Machine-learning estimates, not calculations

Q: What does surrogate HSE06 give for Al_C-Sc_Si in 4H-SiC [#186]?
A: The pairing energy (EF at the CBM, energy cost of separating the pair) is -0.89 eV.